ML estimates for materials that may not exist (not simulated directly)

ML-r2SCAN with hybrid band edges gives an a-Ca0.8Ta0.2O1.3/InAs gate stack (remark: a learned potential made the glass; this method failed a lab check) a CBM of Ca0.8Ta0.2O1.3 relative to InAs of 3.16 eV.
ML-r2SCAN with hybrid band edges predicts that an a-SmO0.91N0.39/3C-SiC gate stack (remark: a learned potential made the glass; this method failed a lab check; 4f levels left out) has a CBM of Sm1O0.91N0.39 relative to 3C-SiC of 1.32 eV.
ML-r2SCAN with hybrid band edges gives an a-Al0.7Ni0.3O1.35/GaN gate stack (remark: a learned potential made the glass; this method failed a lab check) a CBM of Al0.7Ni0.3O1.35 relative to GaN of 2.21 eV.
ML-r2SCAN with hybrid band edges predicts that an a-Ba0.9La0.1O1.05/GaN gate stack (remark: a learned potential made the glass; this method failed a lab check) has a CBM of Ba0.9La0.1O1.05 relative to GaN of 0.77 eV.
ML-r2SCAN with hybrid band edges gives amorphous Si0.8Mg0.2O1.8 on monolayer WS2 (remark: a learned potential made the glass; this method failed a lab check) a CBM of Si0.8Mg0.2O1.8 relative to WS2 of 2.53 eV.
ML-r2SCAN with hybrid band edges predicts that an a-Si3N4/GaN gate stack (remark: a learned potential made the glass; this method failed a lab check) has a CBM of Si3N4 relative to GaN of 1.95 eV.
ML-r2SCAN with hybrid band edges gives an a-Ta0.8Si0.2O2.4/4H-SiC gate stack (remark: a learned potential made the glass; this method failed a lab check) a CBM of Ta0.8Si0.2O2.4 relative to 4H-SiC of 0.51 eV.
ML-r2SCAN with hybrid band edges gives amorphous B0.8Ca0.2O1.4 on 4H-SiC (remark: a learned potential made the glass; this method failed a lab check) a CBM of B0.8Ca0.2O1.4 relative to 4H-SiC of 2.49 eV.
ML-r2SCAN with hybrid band edges predicts that amorphous Mg0.7Ta0.3O1.45 on 4H-SiC (remark: a learned potential made the glass; this method failed a lab check) has a CBM of Mg0.7Ta0.3O1.45 relative to 4H-SiC of 0.51 eV.
ML-r2SCAN with hybrid band edges predicts that amorphous P0.8Ni0.2O2.2 on monolayer MoS2 (remark: a learned potential made the glass; this method failed a lab check) has a CBM of P0.8Ni0.2O2.2 relative to MoS2 of 2.57 eV.
ML-r2SCAN with hybrid band edges predicts that an a-Al0.5Ge0.5O0.7N0.7/Si gate stack (remark: a learned potential made the glass; this method failed a lab check) has a CBM of Al0.5Ge0.5O0.7N0.7 relative to Si of 0.57 eV.
ML-r2SCAN with hybrid band edges gives amorphous Si2Ta2O9 on InGaAs2 (remark: a learned potential made the glass; this method failed a lab check) a CBM of Si2Ta2O9 relative to InGaAs2 of 2.51 eV.